Rough figures, taken from calculations and perturbed at random

approximate r2SCAN predicts that migration of the bromine interstitial in hexagonal lanthanum oxide in P-3m1 (q = -1) has an E_m in the (0 0 1) plane of 1.07 eV.
approximate HSE06 gives a sulfur–tin defect pair (S_N–Sn_Ga) in GaN (gallium nitride) a (+1/+2) charge transition level above the VBM of 2.96 eV.
approximate HSE06 predicts that B on Si's site next to Ti on Si's site in beta-Si3N4 in P63/m has a (-2/-1) charge transition level above the VBM of 3.74 eV.
approximate HSE06 predicts that As on Si's site next to interstitial Si in diamond cubic Si in Fd-3m has a (+1/+3) charge transition level above the VBM of -0.28 eV.
approximate HSE06 gives a carbon–tungsten defect pair (C_O–W_Hf) in monoclinic hafnium oxide (remark: some electrons of C_O–W_Hf(-4) may be the host's own; C_O–W_Hf can rearrange into a lower defect; some electrons of W_Hf(-3) may be the host's own) an E_bind (Fermi energy at the conduction band edge, isolated defects minus complex) of -0.18 eV.
approximate HSE06 predicts that a silicon–tungsten defect pair (Si_Hf–W_Hf) in ordered Hf0.5Zr0.5O2 in Pc (ordered mixed crystal) has an E_bind (neutral defects, isolated defects minus complex) of 0.46 eV.
approximate HSE06 gives a germanium–vacancy defect pair (Ge_Si–V_C) in 4H-silicon carbide a (0/+1) charge transition level above the VBM of 1.68 eV.
approximate HSE06 gives migration of the palladium interstitial in GaAs (gallium arsenide) (q = 0) a migration barrier in all three dimensions of 0.16 eV.